{"compound": "tetragonal ZrF4", "space_group": "P4_2/m", "method": "ML-DFT-HSE06", "predicted E_gap [eV]": 7.5}
{"compound": "triclinic RbBi2Br7", "space_group": "P-1", "method": "ML-DFT-HSE06", "predicted E_gap [eV]": 3.6}
{"compound": "monoclinic LaNbSe4", "space_group": "P2/c", "method": "ML-DD-r2SCANH with spin-orbit coupling", "predicted E_gap [eV]": 0.9}
{"compound": "rhombohedral KCeMoWO6", "space_group": "R3m", "method": "ML-DFT-HSE06", "predicted E_gap [eV]": 1.3}
{"compound": "tetragonal BiTe2", "space_group": "I4/mcm", "method": "ML-HSE06 with spin-orbit coupling", "predicted E_gap [eV]": 0.0}
{"compound": "Gd2Ni2O5", "space_group": "C2/c", "method": "ML-DFT-HSE06", "predicted E_gap [eV]": 3.6}
{"compound": "monoclinic O8H18N2NiP2In2", "space_group": "P2_1/c", "method": "ML-DFT-HSE06", "predicted E_gap [eV]": 4.8}
{"compound": "orthorhombic Ca3Ir2O6", "space_group": "Cmc2_1", "method": "ML-DFT-HSE06", "predicted E_gap [eV]": 2.6}
{"compound": "trigonal HfZr3P4", "space_group": "P3m1", "method": "ML-DFT-HSE06", "predicted E_gap [eV]": 0.0}
{"compound": "tetragonal Ti2Ni2InSb", "space_group": "I-42d", "method": "an ML model of an optimally tuned hybrid", "predicted E_gap [eV]": 0.5}
{"compound": "monoclinic PbGd2Se4", "space_group": "P2/m", "method": "an ML model of an optimally tuned hybrid with spin-orbit coupling", "predicted E_gap [eV]": 2.2}
{"compound": "TaON", "space_group": "P21/c", "method": "ML-DD-r2SCANH with spin-orbit coupling", "predicted E_gap [eV]": 3.1}
{"compound": "triclinic K2CaMnH9", "space_group": "P-1", "method": "ML-DFT-HSE06", "predicted E_gap [eV]": 2.9}
{"compound": "rhombohedral SrNbFeNiO6", "space_group": "R3", "method": "ML-DFT-HSE06", "predicted E_gap [eV]": 3.6}
{"compound": "orthorhombic Y2SrSe4", "space_group": "Cmc2_1", "method": "ML-DFT-HSE06", "predicted E_gap [eV]": 1.9}
{"compound": "orthorhombic Ra5Ta2W2O13", "space_group": "Immm", "method": "ML-DFT-HSE06", "predicted E_gap [eV]": 0.6}
{"compound": "monoclinic Na3CrClO9", "space_group": "C2/c", "method": "ML-DD-r2SCANH with spin-orbit coupling", "predicted E_gap [eV]": 5.8}
{"compound": "CuInP2S6", "space_group": "Cc", "method": "ML-DFT-HSE06", "predicted E_gap [eV]": 2.6}
{"compound": "monoclinic HgCd2S3", "space_group": "Cc", "method": "ML-GW (G0W0@r2SCAN)", "predicted E_gap [eV]": 1.6}
{"compound": "C6H4F4GaNCdGe", "space_group": "P-1", "method": "ML-DFT-HSE06", "predicted E_gap [eV]": 3.8}
{"compound": "tetragonal SrCa3Ge4P8", "space_group": "P4_12_12", "method": "ML-G0W0 with spin-orbit coupling", "predicted E_gap [eV]": 1.6}
{"compound": "tetragonal Zn2SSe", "space_group": "P-4m2", "method": "an ML model of an optimally tuned hybrid with spin-orbit coupling", "predicted E_gap [eV]": 3.2}
{"compound": "ZnGa2SnN4", "space_group": "I-42m", "method": "ML-GW (G0W0@r2SCAN)", "predicted E_gap [eV]": 2.0}
{"compound": "orthorhombic BaFe2IrAs6", "space_group": "Cmc2_1", "method": "ML-DFT-HSE06", "predicted E_gap [eV]": 0.0}
{"compound": "Rb2Sm3Bi7Br4O14F4", "space_group": "I41/acd", "method": "ML-DFT-HSE06", "remark": "4f levels left out", "predicted E_gap [eV]": 1.8}
{"compound": "K4Sn2W2N7", "space_group": "R-3m", "method": "ML-DFT-HSE06", "predicted E_gap [eV]": 0.4}
{"compound": "rhombohedral BiAsO2S", "space_group": "R-3", "method": "ML-DFT-HSE06", "predicted E_gap [eV]": 2.6}
{"compound": "cubic SrAcGaTiO6", "space_group": "F-43m", "method": "ML-DFT-HSE06", "predicted E_gap [eV]": 4.9}
{"compound": "monoclinic Cu8Zn4Ge4NSe15", "space_group": "Cm", "method": "ML-HSEsol", "predicted E_gap [eV]": 0.0}
{"compound": "NaCaScCl6", "space_group": "P21/m", "method": "ML-DFT-HSE06", "predicted E_gap [eV]": 5.2}
{"compound": "monoclinic VGe3Te7Se3", "space_group": "C2/m", "method": "ML-DFT-HSE06", "predicted E_gap [eV]": 0.1}
{"compound": "orthorhombic Ac2AlTe", "space_group": "Cmcm", "method": "ML-DFT-HSE06", "predicted E_gap [eV]": 0.0}